Q: What does ML-HSE06 give for a substitutional F impurity at the O site (F_O) in magnesium mercury oxide (Mg3HgO4) (space group Cmmm) (remark: further charges may be stable)?
A: The (0/+1) donor level above the valence band is 2.14 eV.

Q: What does ML-HSE06 give for a-As7Sb18Se75 (at.%) (remark: a learned potential made the glass)?
A: The estimated gap without tail states is 1.60 eV.

Q: What does ML-r2SCAN+rVV10 give for a-(HfO2)0.72(GeO2)0.28 (remark: a learned potential made the glass)?
A: The formation energy per atom (E_form) is -3.16 eV atom⁻¹.

Task: estimate the ML-r2SCAN+rVV10 with HSE06 band edges result for monolayer ZrSe2 on Co(10-10) (remark: this method failed a lab check).
Answer: barrier height ΦBn 0.30 eV